Estimated by a model fitted to DFT

Calculations on cubic Sc3InN(111) covered by tetragonal TiSb2(112) with estimated r²SCAN+rVV10 yield a work of separation W_sep of 2.48 J/m².